A fitted model's guesses for materials that may not exist:

ML-r2SCAN+rVV10 run on Al17.2Ta10.3Hf5.9Si1O65.5 glass (remark: a learned potential made the glass) finished: formation energy = -3.23 eV/atom
ML-r2SCAN+rVV10 run on amorphous Ga34P36Se30 (remark: a learned potential made the glass) finished: formation energy = -0.43 eV/atom
ML-r²SCAN run on glassy zirconium-titanium-cobalt-germanium (36 at.% Zr, 33 at.% Ti, 18 at.% Co and 13 at.% Ge) (remark: a learned potential made the glass) finished: formation energy = -0.23 eV/atom
ML-r²SCAN run on glassy cobalt-chromium-hafnium (52 at.% Co, 28 at.% Cr and 20 at.% Hf) (remark: a learned potential made the glass) finished: formation energy = 0.12 eV/atom